Neural-network predictions for known or invented materials (not simulated directly):

ML-r2SCAN+rVV10 gives CaYCuS3(130) (#63) an ionization energy of 4.38 eV.